Surrogate-model predictions

monoclinic ZrO2 (P21/c), La_Zr-Zn_Zr complex
functional: ML-predicted HSE06
binding energy (positive if they attract) (La_Zr(0) + Zn_Zr(0) → La_Zr–Zn_Zr(0)): 1.44 eV

diamond, complex of In on the C site and a N_i interstitial
functional: surrogate HSE06
E_B (neutral): 2.93 eV

baddeleyite-type HfO2, Nb substituting for Hf as a nearest neighbour of the Ta_Hf substitutional defect
functional: estimated HSE06
binding energy (positive if they attract) (Nb_Hf(+1) + Ta_Hf(+1) → Nb_Hf–Ta_Hf(+2)): -0.15 eV

WSe2 (P63/mmc), interstitial Nb atom in the +3 charge state, bulk 2H
functional: estimated HSE06
hopping barrier for long-range diffusion: 1.63 eV

wurtzite ZnO (P63mc), F interstitial immediately neighbouring one Sb atom in place of a host Zn atom
functional: ML-predicted HSE06
binding energy (Fermi level at the valence band's top): 0.65 eV

GaN, Nb_Ga bound to a nearest-neighbour Ga vacancy in charge state -2, wurtzite
functional: ML-estimated r2SCAN
migration barrier: 2.55 eV

β-Si3N4, nearest-neighbour configuration of Y occupying one Si site and an interstitial N atom
functional: estimated HSE06
pair binding energy (Y_Si(-1) + N_i(-3) → Y_Si–N_i(-4)): -0.68 eV

AlAs, Sb_i^+3, zinc-blende
functional: surrogate r2SCAN
migration barrier: 1.68 eV